Values estimated by a neural network (not first-principles results):

formula, symmetry, theory, square root of the mean-square Fermi velocity [×10⁵ m/s]
Sr2Nb3Si4, R-3m, ML-DFT-r2SCAN, 3.11
Zr4AuIn3, P4/mmm, ML-DFT-r2SCAN, 4.85